# Estimates from a network trained on simulations (not simulated directly)

Al2V3O6(011) (Fddd), from the bulk band edges; ML-r²SCAN+U; CBM depth below vacuum: 1.24 eV
Bi2Te2S(100) (P21/m), from the bulk band edges; ML-r²SCAN+rVV10; CBM depth below vacuum: 4.48 eV